# ML estimates (not calculations)

ML-r2SCAN meta-GGA predicts that SrMgNi2Zn2 in P-3m1 has an estimated E_gap of 0.00 eV.
ML-HSE06+SOC predicts that the Si1−xSnx (x = 0.125)/Si1−xGex (x = 0.25) interface, coherently strained to (001)-oriented Si0.25Ge0.75 (remark: this method failed a lab check) has a valence band offset (Si0.875Sn0.125 relative to Si0.75Ge0.25) of 0.02 eV.
ML-r2SCAN+rVV10 with HSE06 band edges predicts that Cu (001) bonded to BeO (10−10) has a Schottky barrier to the conduction band of 5.17 eV.
ML-r2SCAN+rVV10 predicts that Ag2Mo4As3P3O24 in C2/c has a modulus of rigidity (G) of 28.0 GPa.
ML-r2SCAN meta-GGA predicts that a crystalline Ti3Ag/amorphous HfSiO4 stack (remark: a learned potential made the glass; this method failed a lab check) has an effective work function of the metal on the dielectric of 3.94 eV.
ML-r2SCAN+rVV10 gives ThSe2Br2 in C2/m a hole eff. mass of 2.14 m0.
ML-r2SCAN+rVV10 gives amorphous Fe57In34Zn9 oxide (remark: a learned potential made the glass) a dens. of 5.96 g/cc.
ML-r2SCAN+U predicts that PaMo3O10 in P6mm has a modulus of rigidity (G) of 62 GPa.